Formula & Space group & Case & Functional & Remark & Result \\
\hline
Ba0.5Sr0.5HfO3/SrSn0.75Ti0.25O3 on CaZr0.75Ti0.25O3(001) & - & - & an ML model of a dielectric-dependent hybrid with spin–orbit coupling & this method failed a lab check & valence band offset of Ba0.5Sr0.5HfO3 with respect to SrSn0.75Ti0.25O3 0.07 eV \\
TiSnO4 & Cm & Ti migration by the vacancy mechanism, charge: 3, path: the easiest & ML-HSE06 on a learned potential's paths & - & E_mig 2.40 eV \\
monoclinic Sr7Zn3MoSe3SO24 & #7 & - & ML-DFT-r2SCAN & - & me* 2.21 m0 \\
I-42d AgAlS2(110) on Pnma CsPbBr3(010) & - & - & ML-r²SCAN+rVV10 with HSE06 band edges & - & valence band offset of AgAlS2 with respect to CsPbBr3 -0.49 eV \\
ZrSiSe/ZrS3 monolayer junction & - & - & ML-r²SCAN+rVV10 & - & work of separation without relaxation 0.30 J/m2 \\
Nb(110) on YPO4(100) (zircon structure) & - & - & ML-r²SCAN+rVV10 & this method failed a lab check & work of separation 1.08 J/m2 \\
V5S8 & P63/mmc & - & ML-DFT-HSE06 & - & estimated bandgap energy 0.21 eV \\
Hf & P6/mmm & dilute Ga solute & ML-DFT-r2SCAN & - & enthalpy of solution from the pure element -0.55 eV \\